Wherever a method is named below, the value is a machine-learned estimate of what it would give, not a calculation or measurement. Some random noise has been added.

System: an interstitial Ni atom sitting between the Ru₂Si film and the germanium(110) surface (remark: an idealized interface); functional: ML-r2SCAN; solute segregation energy (energy with the dopant at its preferred interface site less that with it in the semiconductor): about -1.8 eV.
With the ML-r2SCAN functional, the minimum segregation energy (interface minus semiconductor interior, at the most favourable site) for a substitutional Ge atom at the plane of contact between LaCu₂ (relaxed from COD 1524225) and silicon(111) (remark: an idealized interface) works out to -0.2 eV.
For Ge on the Si sublattice at the niobium digermanide/silicon(110) interface (remark: an idealized interface), ML-r2SCAN gives the segregation energy (best interface site versus semiconductor bulk, negative values favour pile-up) as about -0.07 eV.
The short answer is that the ML-r2SCAN interfacial dopant segregation energy for Sn on a host lattice site placed at the indium-on-germanium(111) interface (remark: an idealized interface) is -0.4 eV.
[ML-r2SCAN] The segregation energy for a single S interstitial at the silicon(110) face beneath a layer of iridium (remark: an idealized interface) is 0.0 eV.
If you need the energy of segregation (dopant at the optimal interface site minus dopant in the semiconductor) for Cl at an interstitial site located at the silicon(111)/magnesium boundary (remark: an idealized interface), ML-r2SCAN gives -4.91 eV.
If ML-r2SCAN is used for an extra W atom between lattice sites at the boundary between germanium(100) and a film of platinum dialuminide (relaxed from COD 9009032) (remark: an idealized interface), the resulting bulk-to-interface transfer energy (dopant energy at the best interface site minus that in the semiconductor) is -3.6 eV.
The ML-r2SCAN prediction for the interfacial dopant segregation energy of an interface between Rh₂Ge and germanium(111) containing an interstitial Hf atom (remark: an idealized interface) is -4.0 eV.
This section concerns one Ru atom in an interstitial position sitting between the Pt₂Ge film and the silicon(100) surface (remark: an idealized interface), whose dopant segregation energy (best interface site relative to the semiconductor interior, negative if the interface is preferred) in ML-r2SCAN is -2.8 eV.
